Crystal  Functional  Remark  E$_c$ − E$_F$ at the interface [eV]
NbCrN on top of GaN (10-10)  ML-r²SCAN with HSE06 band edges  this method failed a lab check  0.81
AuGa$_2$ on top of c-BN (001)  ML-r²SCAN with HSE06 band edges  this method failed a lab check  3.14